At the ML-r²SCAN level, Ti3Ni/HfO2, with 2 O/nm² at the interface (remark: a learned potential made the glass; this method failed a lab check) shows a Φ_m,eff of 3.61 eV.
According to ML-r²SCAN, RuY on amorphous HfO2 (remark: a learned potential made the glass; this method failed a lab check) has a Φ_m,eff of 3.35 eV.